Approximate values from a learned model (not first-principles results):

- a-(Ta$_{2}$O$_{5}$)$_{0.37}$(HfO$_{2}$)$_{0.589}$(SiO$_{2}$)$_{0.041}$: ML-r2SCAN+rVV10 (remark: a learned potential made the glass) E-modulus 110 GPa
- a-(HfO$_{2}$)$_{0.607}$(Y$_{2}$O$_{3}$)$_{0.19}$(MgO)$_{0.202}$: ML-r2SCAN+rVV10 (remark: a learned potential made the glass) E-modulus 134 GPa
- a-Ge$_{30}$Se$_{61}$S$_{9}$: ML-r2SCAN+rVV10 (remark: a learned potential made the glass) E-modulus 14 GPa
- a-(SiO$_{2}$)$_{0.497}$(In$_{2}$O$_{3}$)$_{0.242}$(GeO$_{2}$)$_{0.261}$: ML-r2SCAN+rVV10 (remark: a learned potential made the glass) E-modulus 77 GPa